# Learned estimates of DFT results for possibly hypothetical materials (not simulated directly)

[ML-r2SCAN with HSE06's shift] a-Ge₆₂Se₁₂Te₂₆ (remark: a learned potential made the glass; this method failed a lab check): estimated band gap energy by the Tauc method = 0.38 eV
[ML-r2SCAN with HSE06's shift] amorphous Mo57Ta30Al13 oxynitride with 50% N (remark: a learned potential made the glass; this method failed a lab check): estimated band gap energy by the Tauc method = 3.00 eV